Surrogate-model predictions

## α-Ti3AlC2(0001) on a monoclinic Co2Al9(101) substrate
surrogate r²SCAN+rVV10 results
work per unit area to separate the interface into two free surfaces: 4 J/m2

## orthorhombic HfSi2(021) on a hexagonal Sr(10-10) substrate
surrogate r²SCAN+rVV10 results
work per unit area to separate the interface into two free surfaces: 2 J/m2

## cubic MgSe2(110) on a tetragonal Si3Ge(112) [diamond structure (110)] substrate
surrogate r²SCAN+rVV10 results
work per unit area to separate the interface into two free surfaces: 1.4 J/m2

## rhombohedral RbHoSe2(11-20) on a rhombohedral CaCO3(10-14) substrate
surrogate r²SCAN+rVV10 results
work per unit area to separate the interface into two free surfaces: 0.6 J/m2

## Pt(111)/Ti2N(101) interface
surrogate r²SCAN+rVV10 results
remark: this method has passed no lab check, and failed one on pairs that react
reversible work per unit area to separate the interface into two free surfaces: 4.6 J/m2

## rhombohedral AgScO2(0001) on a rosiaite-type PbSb2O6(11-20) substrate
surrogate r²SCAN+rVV10 results
work per unit area to separate the interface into two free surfaces: 1.1 J/m2

## body-centered tetragonal In(110) on a cubic NaCl(110) substrate
surrogate r²SCAN+rVV10 results
remark: this method failed a lab check: work of separation
work per unit area to separate the interface into two free surfaces: 0.3 J/m2

## hexagonal ScAl3C3(0001) on a trigonal Sm2O2S(0001) substrate
surrogate r²SCAN+rVV10 results
work per unit area to separate the interface into two free surfaces: 1.5 J/m2

## monoclinic Ti8Se3(001) on a fcc Cu(110) substrate
surrogate r²SCAN+rVV10 results
work per unit area to separate the interface into two free surfaces: 2.8 J/m2

## tetragonal CrO2(100) on a cubic MgAu(100) substrate
surrogate r²SCAN+rVV10 results
work per unit area to separate the interface into two free surfaces: 2.8 J/m2

## cubic TbHg(100) on a tetragonal BaNb4O6(001) substrate
surrogate r²SCAN+rVV10 results
work per unit area to separate the interface into two free surfaces: 2.3 J/m2

## Im-3m Ta(100) on Fm-3m SnTe(110)
surrogate r²SCAN+rVV10 results
remark: this method failed a lab check: work of separation
work per unit area to separate the interface into two free surfaces: 2.3 J/m2